ML-r2SCAN+rVV10 predicts that C17H14AuClN2 [P-1] has a volumetric mass density of 2.2 g/cm3.
ML-r2SCAN+SOC predicts that BiBr2Cl [C2/m] has a VB spin-splitting coefficient α of 0.000 eV Å.
ML-r2SCAN+rVV10 gives P42/nmc HfO2(001) covered by P-421c Pd4Se(100) an interface dipole Δ of -0.1 eV.
ML-r2SCAN predicts that La2Ru3AuSn4 [P-4m2] has a smallest principal value of unscreened ħω_p of 2.3 eV.
ML-r2SCAN gives the La-Ta-Ni compound La5TaNi3 [P63/mcm] a magnetic moment of 0.00 μB per atom.
ML-r2SCAN gives the Mg-Rh-Ni compound MgRh2Ni [Imm2] a vl of 5.6 km s⁻¹.
ML-r2SCAN gives the nickel platinum silicide NiPt3Si2 [C2/m] a θD of 295 K.
ML-r2SCAN gives the Ag-Ga compound Ag5Ga [Cmmm] a reflectance (λ = 633 nm) of 85 %.